Surrogate-model predictions

crystal, space group, case, theory, migration barrier [eV]
4H-carborundum, -, "Fe_i migration, 1+ charge state", surrogate r2SCAN meta-GGA, 2.27
LiTaO3, R3c, "Au migration by the interstitial mechanism, rhombohedral, charge -1", estimated r2SCAN meta-GGA, 1.12
TiO2, P42/mnm, "Ca migration by the vacancy mechanism, rutile, on Ti's site, paired with a vacancy of Ti, charge -6", ML-estimated r2SCAN meta-GGA, 1.9